Approximate values: calculated results with some random noise added.

For In in place of Ge or Si at the interface of Ge on Si0.25Ge0.75(001) (1.59×10¹⁴ per cm²) (remark: the alloy is an ordered stand-in), approximate r2SCAN gives the E_seg (from bulk Ge) as about -0.02 eV.
According to approximate HSE06, the metastable (+/0) thermodynamic transition level above the valence band edge for the (H_i + N_O) complex in rhombohedral perovskite lanthanum aluminate equals 0.8 eV.
The predicted barrier height for holes going from the first layer to the second layer for a GaSb/InAs0.625Sb0.375 heterostructure grown on InAs(001) (remark: a layer has next to no gap), using approximate HSE06+SOC, is about 0.17 eV.
According to approximate HSE06, the partitioning energy (bulk Si0.5Ge0.5 minus bulk Si) for Si0.5Ge0.5 on (001) Si with Sb substitution for either Ge or Si at the interface (1.69·10¹⁴ at./cm²) (remark: the alloy is an ordered stand-in) equals 0.05 eV.
The (0/−) thermodynamic transition level above the valence band edge that approximate r2SCAN assigns to Y on Zr's site next to a vacancy of O in monoclinic ZrO2 (P21/c) is 4.00 eV.
Within approximate HSE06, the barrier to long-range migration in three dimensions for Ar migration by the interstitial mechanism in Sc2O3 (Ia-3, bixbyite, charge 0) comes to 2.66 eV.
With approximate r2SCAN, the ΔE relative to the closest pair (lowest found, q = +3, d = 4.56 Å) for F on O's site next to a vacancy of O in wurtzite ZnO (P63mc) is about -0.32 eV.
Next is molybdenum diffusing interstitially in Si2N2O (disilicon dinitride oxide) (Cmc2_1, orthorhombic, doubly positive, unpaired electrons: 4), where approximate r2SCAN puts the [0 0 1] migration barrier at about 0.64 eV.
Modelling the Ga-on-Si substitution with 4 Ti and 3 Si neighbours in the film of the a-Ti0.50Si0.50-on-Si contact (site 1, sample 3) with approximate HSE06+SOC, one finds that the segregation energy with respect to a bulk site is -1.16 eV.
Estimated (−/2−) thermodynamic transition level above the valence band edge for the (Mn_Ga + Mg_Ga) complex in wurtzite gallium nitride (approximate HSE06): about 2.8 eV.
Note on GaGeTe on SnSe2 (remark: unreliable, as it has next to no gap; this method failed a lab check: barrier for holes): barrier height for holes going from the bottom layer to the top layer with approximate r²SCAN+rVV10 with HSE06 band edges is about -0.99 eV.
